Neural-network predictions for known or invented materials

ML-r2SCAN gives the (010) surface of Hf16Ir4C3N4 (Amm2) a specific surface energy of 2.29 J/m².

ML-r2SCAN predicts that Ta2AlGaNa4O10 (Cc) has a G-modulus of 70 GPa.

ML-r2SCAN gives GaHo2Se(111) surface (Cmcm) a specific surface energy of 0.86 J/m².

ML-r2SCAN+rVV10 with HSE06 band edges predicts that an In vacancy in InZn10CuS12 (P31m) (under the most favorable growth conditions for the defect) (remark: further charges may be stable) has a defect formation energy E^f for a mid-gap Fermi level of 1.28 eV.